A fitted model's guesses (not simulated directly):

ML-r²SCAN with HSE06 band edges gives the WGe2/ZnO (10-10) contact (remark: this method failed a lab check) a Schottky barrier Φn of -0.05 eV. ML-r²SCAN predicts that KLi3O5W (Imm2, No. 44) has a formation energy from the elements of -2.32 eV atom⁻¹. ML-r²SCAN+rVV10 with HSE06 band edges predicts that P42/nmc ZrO2 (100) on P213 OsSi (110) has a valence-band offset (ZrO2 minus OsSi) of -4.16 eV. ML-r²SCAN+rVV10 gives As2H4C10O3F18 (P21/c) an effective mass (holes) of 13.6 m0. ML-r²SCAN predicts that GaTa5 (Cmmm, No. 65) has a formation energy from the elements of -0.07 eV atom⁻¹. ML-r²SCAN gives the (010) face of Al10Ba3O20Ti (C2/m, No. 12) (from the bulk band edges) a VBM depth below vacuum of 6.84 eV. ML-r²SCAN gives Te0.65Mg0.35O0.825N0.55 glass (remark: a learned potential made the glass) a per-atom formation energy of -1.30 eV atom⁻¹. ML-r²SCAN gives GaGeO4Y (C2, No. 5) an effective mass (holes) of 1.54 m0. ML-r²SCAN predicts that the (010) surface of Ga7AlSe20 (Cm) has a specific surface energy of 0.25 J/m^2. ML-HSE06 with spin–orbit coupling gives the InAs0.25P0.75/In0.5625Ga0.4375Sb interface grown on InP(001) (remark: this method failed a lab check) a valence-band offset (InAs0.25P0.75 minus In0.5625Ga0.4375Sb) of -1.30 eV. ML-r²SCAN gives AlV3Zn4 (Pmmm, No. 47) a shear elastic modulus of 74 GPa. ML-r²SCAN predicts that the (001) face of Co2GaLi5Zn7 (I4/m, No. 87) has a work function Φ of 3.40 eV.